{"formula": "amorphous Zr50Si41Ta9 oxide", "xc": "ML-r²SCAN", "remark": "a learned potential made the glass", "static dielectric constant": 12.2}
{"formula": "a-P–Ti–Al–O (23.8 at.% P, 3.9 at.% Ti, 2.1 at.% Al and 70.3 at.% O)", "xc": "ML-r²SCAN", "remark": "a learned potential made the glass", "static dielectric constant": 6.51}
{"formula": "a-Zr–Y–Si–O (17.9 at.% Zr, 14.3 at.% Y, 3.6 at.% Si and 64.3 at.% O)", "xc": "ML-r²SCAN", "remark": "a learned potential made the glass", "static dielectric constant": 19.7}
{"formula": "a-B–Al–O (22.4 at.% B, 17.6 at.% Al and 60 at.% O)", "xc": "ML-r²SCAN", "remark": "a learned potential made the glass", "static dielectric constant": 5.46}
{"formula": "a-SiNOH (atomic ratio Si:N:O:H = 23:17:12:48, 2.432 g/cm3)", "xc": "ML-r²SCAN", "remark": "a learned potential made the glass", "static dielectric constant": 6.18}
{"formula": "a-Ti–Al–Hf–O (17.1 at.% Ti, 13.1 at.% Al, 5.3 at.% Hf and 64.5 at.% O)", "xc": "ML-r²SCAN", "remark": "a learned potential made the glass", "static dielectric constant": 18.8}
{"formula": "amorphous La55Zr26Nb19 oxide", "xc": "ML-r²SCAN", "remark": "a learned potential made the glass", "static dielectric constant": 24.5}
{"formula": "amorphous C60Nb26Si14 oxide", "xc": "ML-r²SCAN", "remark": "a learned potential made the glass", "static dielectric constant": 8.2}
{"formula": "a-Sn–Nb–In–O (18 at.% Sn, 7.7 at.% Nb, 7.7 at.% In and 66.7 at.% O)", "xc": "ML-r²SCAN", "remark": "a learned potential made the glass", "static dielectric constant": 16.5}
{"formula": "a-Si–B–Al–O–N (22.7 at.% Si, 12.4 at.% B, 6.2 at.% Al, 29.3 at.% O and 29.3 at.% N)", "xc": "ML-r²SCAN", "remark": "a learned potential made the glass", "static dielectric constant": 6.08}
{"formula": "a-AsSbSe (atomic ratio As:Sb:Se = 12:14:74)", "xc": "ML-r²SCAN", "remark": "a learned potential made the glass", "static dielectric constant": 14.9}
{"formula": "a-LaNH (atomic ratio La:N:H = 29:26:45, 1.903 g/cm3)", "xc": "ML-r²SCAN", "remark": "a learned potential made the glass", "static dielectric constant": 17.5}